Values estimated by a neural network for possibly hypothetical materials (not calculations):

When the chromium(110)–magnesium fluoride (101) interface is calculated with ML-r²SCAN+rVV10 with HSE06 band edges, the Schottky barrier height for electrons is 2.92 eV.
When CrGa15Bi8P8 in C2 is calculated with ML-HSE06 hybrid DFT, the predicted electronic band gap is 0.03 eV.
We ran ML-r2SCAN meta-GGA on Sb3AsTe4 in Pmn21 and found that its bulk elastic modulus is 21.0 GPa.
When B15HgP15Se in Cm is calculated with ML-r2SCAN meta-GGA, the bulk elastic modulus is 151 GPa.
When a crystalline Hf3MoN4 gate on a-HfO2 is calculated with ML-r2SCAN meta-GGA (remark: a learned potential made the glass), the unrelaxed W_sep is 2.45 J/m^2.
When a β-Ga1.25Al0.75O3/β-AlGaO3 heterostructure, pseudomorphic on β-Ga2O3(010) is calculated with an ML model of a dielectric-dependent hybrid+SOC (remark: this method failed a lab check), the conduction-band edge of β-AlGaO3 above that of β-Al0.75Ga1.25O3 is 0.31 eV.
When PbZr0.75Ti0.25O3/Sr0.5Pb0.5Hf0.75Ti0.25O3 on LaSc0.75In0.25O3(001) is calculated with an ML model of a dielectric-dependent hybrid+SOC (remark: this method failed a lab check), the valence-band edge of PbZr0.75Ti0.25O3 above that of Sr0.5Pb0.5Hf0.75Ti0.25O3 is 0.03 eV.
We ran ML-r2SCAN meta-GGA on InRu4Ti in F-43m and found that its bulk elastic modulus is 226 GPa.
We ran ML-r²SCAN+rVV10 on bilayer GaNH3F3 (remark: this method failed a lab check) and found that its work of separation is 0.538 J/m^2.
When AsGePZn in I2_12_12_1 is calculated with ML-r2SCAN meta-GGA, the κL (avg., isotopically pure, 300 K, r2SCAN-BTE) is 24.1 W/mK.
When C on N's site in Si3N4 in Fd-3m is calculated with ML-r²SCAN with HSE06 band edges (remark: further charges may be stable), the charge-state transition level (−/0) referenced to the VBM is 1.84 eV.
We ran ML-r²SCAN+rVV10 on the (01-12) facet of Al3Ni4Ta in R-3m and found that its work function φ is 4.63 eV.